Surrogate-model predictions

Formula; Space group; Case; Functional; Remark; Result
Sr4CaS5; I4; -; ML-r²SCAN+rVV10; -; electron effective mass 0.4 m_e
TiN(100)/ML ZrNCl junction; -; -; ML-r²SCAN+rVV10 with HSE06 band edges; this method failed a lab check; electron barrier 0.0 eV
ScTa2TiInGeO12; P-1; germanium monovacancy (V(Ge)); ML-HSE06; further charges may be stable; transition level above valence band (+1/0) 1.3 eV
amorphous N92Ti8 oxide; -; -; ML-r²SCAN+rVV10; a learned potential made the glass; Young's modulus 38 GPa
NiAu2In2; Pmmn; (011) face; ML-r²SCAN; -; work function 4.4 eV
Sm3Ge2Si2; Pmm2; -; ML-revTPSS; -; formation energy -0.8 eV/atom
CdAl2S4; I-4; Ni on Al's site; an ML model of the study of a defect (r²SCAN+rVV10, against HSE06's band edges); further charges may be stable; defect's formation energy in mid-gap, under the growth that favours it 1.0 eV
Cs2CaTiOsCl12; Pm; -; ML-r²SCAN+U+rVV10 and HSE06; -; static dielectric constant 6.3
Mg5P8; C2/m; (010) face, from the bulk band edges; ML-r²SCAN; -; ionization potential 4.6 eV
SrMo2O4; P1; -; ML-r²SCANh; -; predicted band gap 1.8 eV
non-crystalline Zr31.7Hf5.2O42.3N20.9; -; -; ML-r²SCAN+rVV10; a learned potential made the glass; Young's modulus 151 GPa
NbRuP; Pnma; -; ML-HSE06; -; predicted band gap 0.0 eV